orthorhombic AlPd$_{5}$ (space group Cmmm, #65) / ML-PBEsol / intrinsic resistivity at 300 K: 10 μΩ-cm
ZrPdZn (space group P63/mmc) / ML-r²SCAN / intrinsic resistivity at 300 K: 33 μΩ-cm